Surrogate-model predictions

When the Ge_Al-Be_i pair in alpha-Al2O3 is calculated with ML-estimated HSE06 (remark: shallow levels aren't counted), the E_C − ε(+3/+1) is 4.08 eV.